Surrogate-model predictions

{"formula": "R-3m Bi2Te2Se(0001) on I4/mmm Dy2O2Te(101)", "xc": "surrogate r2SCAN+rVV10", "work of interfacial separation [J/m2]": 0.39}